Machine-learning estimates, not calculations

TaSb2(20-1) [C2/m]/RbF(100) [Fm-3m] / ML-predicted r2SCAN+rVV10 (remark: this method failed a lab check: work of separation) / work per unit area to separate the interface into two free surfaces 0.23 J m⁻²
Y2BiO2(101) [I4/mmm]/HfGeTe4(010) [Cmc2_1] / ML-predicted r2SCAN+rVV10 (remark: this method failed a lab check: work of separation) / work per unit area to separate the interface into two free surfaces 0.8 J m⁻²
Bi(0001) [R-3m]/BeAl2O4(100) [Pnma] / ML-predicted r2SCAN+rVV10 (remark: this method failed a lab check: work of separation) / work per unit area to separate the interface into two free surfaces 0.64 J m⁻²
Pm-3m BaNbO3(100) on Pa-3 RuS2(100) / ML-predicted r2SCAN+rVV10 (remark: this method failed a lab check: work of separation) / work per unit area to separate the interface into two free surfaces 2.06 J m⁻²